Machine-learning estimates, not calculations

* molybdenum diboride (10−14)/titanium aluminide (101) interface: ML-r2SCAN+rVV10 (remark: this method has passed no lab check, and failed one on pairs that react) work of separation 3.8 J/m²
* platinum digermanide (010) (Pnnm)/copper aluminum diselenide (110) (I-42d) interface: ML-r2SCAN+rVV10 (remark: this method failed a lab check: work of separation) work of separation 1.1 J/m²
* Fm-3m YH2(110) on Cmc21 Si2N2O(110): ML-r2SCAN+rVV10 (remark: this method failed a lab check: work of separation) work of separation 2.2 J/m²
* Fdd2 PtF4(010) on Fm-3m Rb2O(110): ML-r2SCAN+rVV10 work of separation 2.4 J/m²
* Ag3Sn(021) (Pmmn)/potassium lanthanum sulfide (10-14) (R-3m) interface: ML-r2SCAN+rVV10 (remark: this method failed a lab check: work of separation) work of separation 0.6 J/m²
* Im-3m Li(111) on P4/nmm LaCuOSe(101): ML-r2SCAN+rVV10 (remark: this method failed a lab check: work of separation) work of separation 1.1 J/m²
* V3B4(110) (Immm)/zirconium carbide (100) (Fm-3m) interface: ML-r2SCAN+rVV10 work of separation 3.2 J/m²
* titanium monoselenide (10-10) (P6_3/mmc)/rubidium selenide (111) (Fm-3m) interface: ML-r2SCAN+rVV10 (remark: this method failed a lab check: work of separation) work of separation 0.2 J/m²
* dihafnium silicide (001) (I4/mcm)/BaPd(010) (Cmcm) interface: ML-r2SCAN+rVV10 work of separation 2.1 J/m²
* silver gallium telluride (110) (I-42d)/ScNiBi(110) (F-43m) interface: ML-r2SCAN+rVV10 work of separation 1.6 J/m²
* cadmium(10-10) (P6_3/mmc)/magnesium silicide (110) (Fm-3m) interface: ML-r2SCAN+rVV10 (remark: this method failed a lab check: work of separation) work of separation 1.2 J/m²
* Y3Ge4(001) (Cmcm)/Ru5Si3(010) (Pbam) interface: ML-r2SCAN+rVV10 work of separation 3.3 J/m²
* SrMg2N2(0001) (P-3m1)/lithium antimonide (111) (Fm-3m) interface: ML-r2SCAN+rVV10 work of separation 0.8 J/m²
* lanthanum bismuthide (100) (Fm-3m)/Ba3SnO(100) (Pm-3m) interface: ML-r2SCAN+rVV10 work of separation 0.9 J/m²
* Pd7Se4(100) (P2_12_12)/Ni5Ge3(110) (C2) interface: ML-r2SCAN+rVV10 work of separation 2.8 J/m²
* Cu3Au(100) (Pm-3m)/tin selenide (010) (Cmcm) interface: ML-r2SCAN+rVV10 (remark: this method failed a lab check: work of separation) work of separation 1.4 J/m²
* Fd-3m SrPd2(111) on R-3c NdAlO3(10-11): ML-r2SCAN+rVV10 (remark: this method failed a lab check: work of separation) work of separation 1.4 J/m²
* Nb5B6(010) (Cmmm)/TaRu(101) (P4/mmm) interface: ML-r2SCAN+rVV10 work of separation 4.5 J/m²
* Fm-3m LiCl(100) on Pm-3m TlBr(110): ML-r2SCAN+rVV10 work of separation 0.3 J/m²
* Gd2BiO2(103) (I4/mmm)/magnesium(10-10) (P6_3/mmc) interface: ML-r2SCAN+rVV10 work of separation 1.1 J/m²
* cesium germanium iodide (11-20) (R3m)/silica(100) (P4_12_12) interface: ML-r2SCAN+rVV10 work of separation 1.4 J/m²
* beryllium(0001) (P6_3/mmc)/4H silicon carbide (0001)A interface: ML-r2SCAN+rVV10 (remark: this method failed a lab check: work of separation) work of separation 3.9 J/m²
* copper monotelluride (001) (Pmmn)/hafnium carbide (100) (Fm-3m) interface: ML-r2SCAN+rVV10 work of separation 0.8 J/m²
* Ti3InN(110) (Pm-3m)/copper indium sulfide (101) (I-42d) interface: ML-r2SCAN+rVV10 (remark: this method failed a lab check: work of separation) work of separation 3.1 J/m²